Surrogate-model predictions

{"compound": "tetragonal Hf2Ge(112) grown on rhombohedral GaF3(01-12)", "method": "estimated r2SCAN+rVV10", "remark": "this method failed a lab check: work of separation", "work of separation (WoS) [J m⁻²]": 2}
{"compound": "C2221 Y3TaO7(100) on Cmcm Ta3N5(001)", "method": "estimated r2SCAN+rVV10", "work of separation (WoS) [J m⁻²]": 2.25}
{"compound": "trigonal Li2ZrF6(10-10) grown on orthorhombic Ca2Sn(100)", "method": "estimated r2SCAN+rVV10", "work of separation (WoS) [J m⁻²]": 0.65}
{"compound": "orthorhombic Y3Ge5(001) grown on orthorhombic FeAl3Si2(001)", "method": "estimated r2SCAN+rVV10", "work of separation (WoS) [J m⁻²]": 2.18}
{"compound": "hexagonal HfB2(10-11) grown on cubic ScPtSb(110)", "method": "estimated r2SCAN+rVV10", "remark": "this method failed a lab check: work of separation", "work of separation (WoS) [J m⁻²]": 2.53}
{"compound": "orthorhombic BaPd(010) grown on tetragonal Rb2CaH4(001)", "method": "estimated r2SCAN+rVV10", "remark": "this method failed a lab check: work of separation", "work of separation (WoS) [J m⁻²]": 0.57}
{"compound": "P4/mmm CuAu(101) on Fm-3m BaO(100)", "method": "estimated r2SCAN+rVV10", "remark": "this method failed a lab check: work of separation", "work of separation (WoS) [J m⁻²]": 0.76}
{"compound": "cubic Si(110) grown on perovskite GdGaO3(100)", "method": "estimated r2SCAN+rVV10", "work of separation (WoS) [J m⁻²]": 1.99}
{"compound": "L12 ScRh3(110) grown on cubic Li2Te(110)", "method": "estimated r2SCAN+rVV10", "remark": "this method failed a lab check: work of separation", "work of separation (WoS) [J m⁻²]": 1.54}
{"compound": "P63/mmc Ru(10-11) on P212121 Ag2SiO3(001)", "method": "estimated r2SCAN+rVV10", "remark": "this method failed a lab check: work of separation", "work of separation (WoS) [J m⁻²]": 2.65}
{"compound": "cubic GaSb(111)B grown on trigonal MgBe2N2(0001)", "method": "estimated r2SCAN+rVV10", "work of separation (WoS) [J m⁻²]": 0.45}
{"compound": "P63/mmc Os(10-10) on R-3m RbPrSe2(10-14)", "method": "estimated r2SCAN+rVV10", "remark": "this method failed a lab check: work of separation", "work of separation (WoS) [J m⁻²]": 1.73}
{"compound": "P63/m Nb3Se4(10-10) on F-43m NbRuSb(110)", "method": "estimated r2SCAN+rVV10", "remark": "this method failed a lab check: work of separation", "work of separation (WoS) [J m⁻²]": 1.62}
{"compound": "hexagonal LaCu2(0001) grown on SiC(100) (F-43m)", "method": "estimated r2SCAN+rVV10", "remark": "this method failed a lab check: work of separation", "work of separation (WoS) [J m⁻²]": 4.21}
{"compound": "Ag(111)/LiCl(110) (rock salt type) interface", "method": "estimated r2SCAN+rVV10", "remark": "this method failed a lab check: a work of adhesion's change between two substrates", "interfacial cleavage energy [J m⁻²]": 0.44}
{"compound": "cubic SrPd2(110) grown on monoclinic Pt3Si(10-1)", "method": "estimated r2SCAN+rVV10", "work of separation (WoS) [J m⁻²]": 3.28}